Surrogate-model predictions

compound  symmetry  system  functional  migration barrier [eV]
HfO2  Pca21  C on O moving with a neighbouring V_O, q = +2, polar orthorhombic  ML-predicted HSE06  1.67
4H-silicon carbide  No. 186  vacancy-mediated vanadium diffusion on the silicon sublattice, charge state -2  ML-r2SCAN  3.56